Properties predicted by machine learning for known or invented materials:

RaMnCr3P2O16 [P3m1], evaluated at temperature T = 300 K | ML-r²SCAN+U | heat capacity weighted anharmonic linewidth percent of frequency: 1.5
Ba2NI [R-3m], evaluated at temperature T = 300 K | ML-r²SCAN+rVV10 | heat capacity weighted anharmonic linewidth percent of frequency: 5.3
Rb2NaMnF6 [C2/m], evaluated at temperature T = 300 K | ML-r²SCAN+U | heat capacity weighted anharmonic linewidth percent of frequency: 6.6
Tb2Cd(SeO4)2(OH)4 [P21/c], evaluated at temperature T = 300 K | ML-DFT-r2SCAN | heat capacity weighted anharmonic linewidth percent of frequency: 4.6
CuMg2InS4 [Pmn21], at 300 K | ML-DFT-r2SCAN | heat capacity weighted anharmonic linewidth percent of frequency: 1.7
Sc8TaNb3O16 [P1], at 300 K | ML-DFT-r2SCAN | heat capacity weighted anharmonic linewidth percent of frequency: 1.4
MgGe(BO3)2 [R-3], evaluated at temperature T = 300 K | ML-DFT-r2SCAN | heat capacity weighted anharmonic linewidth percent of frequency: 0.8
Li5VBiIO6 [Cmcm], evaluated at temperature T = 300 K | ML-DFT-r2SCAN | heat capacity weighted anharmonic linewidth percent of frequency: 4.0
CaLa2O4 [I41/amd], evaluated at temperature T = 300 K | ML-DFT-r2SCAN | heat capacity weighted anharmonic linewidth percent of frequency: 4.4
Ba4P6N12S [I-43m], at 300 K | ML-DFT-r2SCAN | heat capacity weighted anharmonic linewidth percent of frequency: 1.1
Ba2GeAs4S10 [P42/mbc], evaluated at temperature T = 300 K | ML-r²SCAN+rVV10 | heat capacity weighted anharmonic linewidth percent of frequency: 3.4
MgTi4(VO4)6 [Cm], evaluated at temperature T = 300 K | ML-DFT-r2SCAN | heat capacity weighted anharmonic linewidth percent of frequency: 4.5